# Predictions of a model fitted to DFT (not first-principles results)

At the ML-r²SCAN with hybrid band edges level, an amorphous BLaO3 gate dielectric on SiGe (remark: a learned potential made the glass; this method failed a lab check) shows a conduction band offset ΔEc (positive if lower in SiGe) of 2.86 eV.
According to ML-r²SCAN with hybrid band edges, an amorphous Ga2Zr2S7 gate dielectric on Si (remark: a learned potential made the glass; this method failed a lab check) has a conduction band offset ΔEc (positive if lower in Si) of 0.90 eV.
At the ML-r²SCAN with hybrid band edges level, an amorphous Ta0.8La0.2O2.3 gate dielectric on Ge7Sn (remark: a learned potential made the glass; this method failed a lab check) shows a conduction band offset ΔEc (positive if lower in Ge7Sn) of 2.29 eV.
According to ML-r²SCAN with hybrid band edges, an amorphous LuTaO4 gate dielectric on 4H-SiC (remark: a learned potential made the glass; this method failed a lab check) has a conduction band offset ΔEc (positive if lower in 4H-SiC) of 0.37 eV.
According to ML-r²SCAN with hybrid band edges, an amorphous Er0.6Al0.4O1.5 gate dielectric on Ga2AsSb (remark: a learned potential made the glass; this method failed a lab check; 4f levels left out) has a conduction band offset ΔEc (positive if lower in Ga2AsSb) of 2.55 eV.
According to ML-r²SCAN with hybrid band edges, an amorphous Ti0.8B0.2O1.38N0.35 gate dielectric on GaN (remark: a learned potential made the glass; this method failed a lab check) has a conduction band offset ΔEc (positive if lower in GaN) of 0.50 eV.
According to ML-r²SCAN with hybrid band edges, an amorphous Hf0.7In0.3O1.85 gate dielectric on GaN (remark: a learned potential made the glass; this method failed a lab check) has a conduction band offset ΔEc (positive if lower in GaN) of 0.48 eV.
At the ML-r²SCAN with hybrid band edges level, an amorphous Be0.7Hf0.3O1.3 gate dielectric on GaN (remark: a learned potential made the glass; this method failed a lab check) shows a conduction band offset ΔEc (positive if lower in GaN) of 2.47 eV.
According to ML-r²SCAN with hybrid band edges, an amorphous Nb0.9Sr0.1O1.43N0.61 gate dielectric on GaN (remark: a learned potential made the glass; this method failed a lab check) has a conduction band offset ΔEc (positive if lower in GaN) of 0.34 eV.
At the ML-r²SCAN with hybrid band edges level, an amorphous Ge0.9Hf0.1O2 gate dielectric on 4H-SiC (remark: a learned potential made the glass; this method failed a lab check) shows a conduction band offset ΔEc (positive if lower in 4H-SiC) of 0.16 eV.
At the ML-r²SCAN with hybrid band edges level, an amorphous Zr0.6Al0.4O1.8 gate dielectric on InP (remark: a learned potential made the glass; this method failed a lab check) shows a conduction band offset ΔEc (positive if lower in InP) of 2.46 eV.
At the ML-r²SCAN with hybrid band edges level, an amorphous Pr0.5Ho0.5O0.91N0.39 gate dielectric on GaN (remark: a learned potential made the glass; this method failed a lab check; 4f levels left out) shows a conduction band offset ΔEc (positive if lower in GaN) of 0.72 eV.
According to ML-r²SCAN with hybrid band edges, an amorphous Ca0.6Si0.4O1.4 gate dielectric on InGaAs2 (remark: a learned potential made the glass; this method failed a lab check) has a conduction band offset ΔEc (positive if lower in InGaAs2) of 3.32 eV.
At the ML-r²SCAN with hybrid band edges level, an amorphous La0.9Sn0.1P1.03 gate dielectric on Ge (remark: a learned potential made the glass; this method failed a lab check) shows a conduction band offset ΔEc (positive if lower in Ge) of 1.36 eV.
According to ML-r²SCAN with hybrid band edges, amorphous Zr0.8Si0.2O1.71P0.19 on GaN (remark: a learned potential made the glass; this method failed a lab check) has a conduction band offset ΔEc (positive if lower in GaN) of 1.87 eV.
According to ML-r²SCAN with hybrid band edges, an amorphous Al0.6Zr0.4O1.7 gate dielectric on Ge (remark: a learned potential made the glass; this method failed a lab check) has a conduction band offset ΔEc (positive if lower in Ge) of 2.62 eV.
According to ML-r²SCAN with hybrid band edges, an amorphous Ga2O3 gate dielectric on 4H-SiC (remark: a learned potential made the glass; this method failed a lab check) has a conduction band offset ΔEc (positive if lower in 4H-SiC) of -1.06 eV.
At the ML-r²SCAN with hybrid band edges level, amorphous Ba0.8B0.2O1.1 on GaN (remark: a learned potential made the glass; this method failed a lab check) shows a conduction band offset ΔEc (positive if lower in GaN) of 1.09 eV.
According to ML-r²SCAN with hybrid band edges, an amorphous P0.8Dy0.2O1.67N0.42 gate dielectric on GaN (remark: a learned potential made the glass; this method failed a lab check; 4f levels left out) has a conduction band offset ΔEc (positive if lower in GaN) of 4.07 eV.
According to ML-r²SCAN with hybrid band edges, an amorphous Sc2Zr2O7 gate dielectric on monolayer WSe2 (remark: a learned potential made the glass; this method failed a lab check) has a conduction band offset ΔEc (positive if lower in WSe2) of 1.54 eV.
According to ML-r²SCAN with hybrid band edges, amorphous B0.8Hf0.2O1.6 on GaN (remark: a learned potential made the glass; this method failed a lab check) has a conduction band offset ΔEc (positive if lower in GaN) of 3.85 eV.
According to ML-r²SCAN with hybrid band edges, an amorphous Al0.9Ti0.1O1.55 gate dielectric on Ga2AsSb (remark: a learned potential made the glass; this method failed a lab check) has a conduction band offset ΔEc (positive if lower in Ga2AsSb) of 2.28 eV.
According to ML-r²SCAN with hybrid band edges, an amorphous Ti0.9B0.1O1.19P0.51 gate dielectric on monolayer WS2 (remark: a learned potential made the glass; this method failed a lab check) has a conduction band offset ΔEc (positive if lower in WS2) of 0.39 eV.
According to ML-r²SCAN with hybrid band edges, an amorphous Hf0.9Be0.1O1.9 gate dielectric on GaN (remark: a learned potential made the glass; this method failed a lab check) has a conduction band offset ΔEc (positive if lower in GaN) of 1.93 eV.
At the ML-r²SCAN with hybrid band edges level, an amorphous Al0.8Er0.2O1.5 gate dielectric on 4H-SiC (remark: a learned potential made the glass; this method failed a lab check; 4f levels left out) shows a conduction band offset ΔEc (positive if lower in 4H-SiC) of 0.90 eV.
At the ML-r²SCAN with hybrid band edges level, an amorphous Nb0.7Ba0.3O2.05 gate dielectric on monolayer MoTe2 (remark: a learned potential made the glass; this method failed a lab check) shows a conduction band offset ΔEc (positive if lower in MoTe2) of 0.98 eV.
At the ML-r²SCAN with hybrid band edges level, an amorphous Si0.8Al0.2O1.63P0.18 gate dielectric on Si (remark: a learned potential made the glass; this method failed a lab check) shows a conduction band offset ΔEc (positive if lower in Si) of 2.95 eV.
According to ML-r²SCAN with hybrid band edges, an amorphous Ba0.7Ta0.3Te1.45 gate dielectric on 4H-SiC (remark: a learned potential made the glass; this method failed a lab check) has a conduction band offset ΔEc (positive if lower in 4H-SiC) of 0.33 eV.
According to ML-r²SCAN with hybrid band edges, amorphous Sr0.8Y0.2O1.1 on GaN (remark: a learned potential made the glass; this method failed a lab check) has a conduction band offset ΔEc (positive if lower in GaN) of 1.14 eV.
According to ML-r²SCAN with hybrid band edges, amorphous Lu0.8N0.2O1.7 on Ge (remark: a learned potential made the glass; this method failed a lab check) has a conduction band offset ΔEc (positive if lower in Ge) of 2.46 eV.
At the ML-r²SCAN with hybrid band edges level, an amorphous Zr0.6Dy0.4O1.54N0.17 gate dielectric on 4H-SiC (remark: a learned potential made the glass; this method failed a lab check; 4f levels left out) shows a conduction band offset ΔEc (positive if lower in 4H-SiC) of 0.09 eV.
At the ML-r²SCAN with hybrid band edges level, an amorphous Y0.6Nb0.4O1.16N0.5 gate dielectric on In2AsP (remark: a learned potential made the glass; this method failed a lab check) shows a conduction band offset ΔEc (positive if lower in In2AsP) of 1.90 eV.